Pm3Pd5(20-21) surface (P-62m, hexagonal) by an ML model of the study of adsorption in HSE06 (starting from r²SCAN's structures) => adsorption energy of HCOO by HSE06 -3.20 eV
ScAl2Si2(10-11) surface (P-3m1, trigonal) by ML-RPBE => adsorption energy of H by RPBE -0.31 eV
GaCoSn6As9 (Amm2), (001) surface by ML-RPBE => adsorption energy of CO by RPBE -0.17 eV
VZnAl(100) surface (Amm2, orthorhombic) by ML-RPBE => adsorption energy of O by RPBE -1.28 eV
BFeO3(10-14) surface (R-3c, rhombohedral) by ML-RPBE => adsorption energy of CO by RPBE -0.15 eV
Ge2RuO6(10-11) surface (P-31m, trigonal) by ML-RPBE => adsorption energy of O by RPBE 2.32 eV
Dy2GaIn2(121) surface (Immm, orthorhombic) by an ML model of the study of adsorption in HSE06+D4 (starting from r²SCAN's structures) => adsorption energy of H by HSE06+D4 -0.62 eV
Fe6GaSb(130) surface (Cmmm, orthorhombic) by ML-r²SCAN => adsorption energy of H by r2SCAN -0.78 eV
KInSiS4(100) surface (Cmcm, orthorhombic) by an ML model of the study of adsorption in HSE06 (starting from r²SCAN+rVV10's structures) => adsorption energy of O by HSE06 2.21 eV
La2Zn3Ge2RhN2(131) surface (Cmcm, orthorhombic) by an ML model of the study of adsorption in HSE06 (starting from r²SCAN's structures) => adsorption energy of OH by HSE06 -0.98 eV
Pd3Sn(001) surface (Pmmn, orthorhombic) by an ML model of the study of adsorption in HSE06+D4 (starting from r²SCAN's structures) => adsorption energy of NH3 by HSE06+D4 -0.75 eV
Sc4MgAgZn2 (R-3m), (10-11) surface by an ML model of the study of adsorption in HSE06+D4 (starting from r²SCAN's structures) => adsorption energy of H by HSE06+D4 -1.07 eV